{"compound": "P3₂21 silica(10-10)/R-3 ZnPdF₆(01-12) heterojunction", "method": "ML-r2SCAN+rVV10 with HSE06 band edges", "valence band offset Ev(SiO₂) − Ev(ZnPdF₆) [eV]": 0.45}
{"compound": "AlAs0.8125Sb0.1875/AlAs0.5Sb0.5 on InP(001)", "method": "ML-HSE06 with spin–orbit coupling", "remark": "this method failed a lab check", "valence band offset Ev(AlAs₀.₈₁₂₅Sb₀.₁₈₇₅) − Ev(AlAs₀.₅Sb₀.₅) [eV]": -0.18}
{"compound": "Sr0.5Pb0.5TiO3/Sr0.5Pb0.5Zr0.5Ti0.5O3 on NdGaO3(001)", "method": "an ML model of a dielectric-dependent hybrid with spin–orbit coupling", "remark": "this method failed a lab check", "valence band offset Ev(Sr₀.₅Pb₀.₅TiO₃) − Ev(Sr₀.₅Pb₀.₅Zr₀.₅Ti₀.₅O₃) [eV]": 0.12}
{"compound": "P4/ncc tristrontium silicate (110)/C2/c niobium pentoxide (100) heterojunction", "method": "ML-r2SCAN+rVV10 with HSE06 band edges", "valence band offset Ev(Sr₃SiO₅) − Ev(Nb₂O₅) [eV]": 1.46}
{"compound": "amorphous Fe81Zr11Nb8 oxide", "method": "ML-r2SCAN", "remark": "a learned potential made the glass", "static relative permittivity εr": 17.8}
{"compound": "a-SiO₂/a-HfO₂ heterostructure with a ternary oxide interlayer of 75 cation% Be and 25 cation% C", "method": "ML-r2SCAN", "remark": "a learned potential made the glass; this method failed a lab check; the HfO2 is largely crystalline", "ΔVth [V]": 0.060}
{"compound": "Ge(SO4)2", "space_group": "C2/m", "system": "Ge and S on each other's sites, charge: 0", "method": "ML-r2SCAN", "site-exchange energy for two neighboring atoms [eV]": 2.65}
{"compound": "Ti", "space_group": "P63/mmc", "system": "dilute Ag solute", "method": "ML-r2SCAN", "solution energy relative to the elemental solute [eV]": 0.43}
{"compound": "Cr₂KCsN₄", "space_group": "Pmma", "system": "neutral N vacancy defect (Vac_N), N-rich chemical potentials", "method": "ML-r2SCAN", "defect formation enthalpy ΔHf [eV]": 2.02}
{"compound": "Si₀.₉La₀.₁O₁.₀₁₆N₀.₆₂₃ glass", "method": "an ML model of a learned potential", "mass per unit volume [g/cm^3]": 3.07}
{"compound": "Ga₅Cu₃Pr₂", "space_group": "Ibam", "method": "ML-r2SCAN", "ρ(300 K) [micro-ohm cm]": 22.8}
{"compound": "Na3TaO4", "space_group": "P2/c", "method": "ML-r2SCAN", "optical dielectric constant calculated with r2SCAN": 3.13}
{"compound": "Rb2S2", "space_group": "P-62m", "system": "P on S's site", "method": "ML-r2SCAN+rVV10 with HSE06 band edges", "remark": "further charges may be stable", "acceptor ionization energy (0/1-) [eV]": 1.88}
{"compound": "Al₂CuFe₃", "space_group": "Amm2", "method": "ML-r2SCAN", "ΔHf [eV/atom]": -0.17}
{"compound": "Au₄Ti₅La", "space_group": "P4/mmm", "method": "ML-r2SCAN", "ωp [eV]": 3.34}
{"compound": "CdSTe (37.5% Te)/In₀.₁₈₇₅Al₀.₈₁₂₅As₀.₇₅Sb₀.₂₅ interface grown on ZnTe(001)", "method": "ML-HSE06 with spin–orbit coupling", "remark": "this method failed a lab check", "valence band offset Ev(CdS₀.₆₂₅Te₀.₃₇₅) − Ev(In₀.₁₈₇₅Al₀.₈₁₂₅As₀.₇₅Sb₀.₂₅) [eV]": -0.54}
{"compound": "Pnma strontium indate (001)/R-3m SnSb₂Te₄(0001) heterojunction", "method": "ML-r2SCAN+rVV10 with HSE06 band edges", "valence band offset Ev(SrIn₂O₄) − Ev(SnSb₂Te₄) [eV]": -2.31}
{"compound": "Re(0001) on YAlO3(100) (orthorhombic perovskite structure)", "method": "ML-r2SCAN+rVV10 with HSE06 band edges", "electron Schottky barrier [eV]": 3.21}
{"compound": "CuLaF₄", "space_group": "P2₁/m", "method": "ML-r2SCAN", "ΔHf [eV/atom]": -3.31}
{"compound": "Ag2InAlO4", "space_group": "I-4", "method": "ML-r2SCAN+rVV10", "remark": "without LO-TO splitting", "maximum zone-center phonon frequency (no LO-TO splitting) [cm^-1]": 767}
{"compound": "SrZr₀.₅Ti₀.₅O₃/strontium hafnate interface grown on Ba₀.₅Pb₀.₅Zr₀.₅Ti₀.₅O₃(001)", "method": "an ML model of a dielectric-dependent hybrid with spin–orbit coupling", "remark": "this method failed a lab check", "conduction band offset Ec(SrHfO₃) − Ec(SrZr₀.₅Ti₀.₅O₃) [eV]": 1.52}
{"compound": "La2Cu3PtP4", "space_group": "P-4m2", "method": "ML-r2SCAN", "estimated bandgap [eV]": 0.00}
{"compound": "Ca₀.₅Pb₀.₅ZrO₃/lanthanum scandate interface grown on KTaO₃(001)", "method": "an ML model of a dielectric-dependent hybrid with spin–orbit coupling", "remark": "this method failed a lab check", "conduction band offset Ec(LaScO₃) − Ec(Ca₀.₅Pb₀.₅ZrO₃) [eV]": 0.77}
{"compound": "Fe4SbH16C4Se3N4", "space_group": "Pbca", "method": "ML-r2SCAN+rVV10", "hole effective mass [m0]": 6.9}
{"compound": "PtSn on α-Ga2O3(0001)", "method": "ML-r2SCAN", "interface energy [J/m2]": 1.47}
{"compound": "SbMoO₄", "space_group": "Cmmm", "method": "ML-r2SCAN+U and HSE06", "εs": 11.6}
{"compound": "Y25V3O48", "space_group": "Pc", "method": "ML-r2SCAN", "bulk modulus [GPa]": 142}
{"compound": "copper(110) contact to ML tin monosulfide", "method": "ML-r2SCAN+rVV10 with HSE06 band edges", "remark": "this method failed a lab check", "electron Schottky barrier [eV]": 0.72}
{"compound": "Si₀.₃₇Al₀.₃₄Y₀.₂₉O₁.₀₆₄N₀.₄₁₄ glass", "method": "ML-r2SCAN+rVV10", "remark": "a learned potential made the glass", "modulus of elasticity [GPa]": 130}
{"compound": "Ga3Co3TePt8", "space_group": "R3", "method": "ML-r2SCAN+rVV10", "bulk modulus [GPa]": 188}
{"compound": "Pm-3m BaNbO3(100) on F-43m BN(100)", "method": "ML-r2SCAN+rVV10 with HSE06 band edges", "remark": "this method failed a lab check", "electron Schottky barrier [eV]": 3.05}
{"compound": "MgTiSnV₃O₁₂", "space_group": "R3c", "method": "ML-r2SCAN+U", "bulk modulus [GPa]": 123}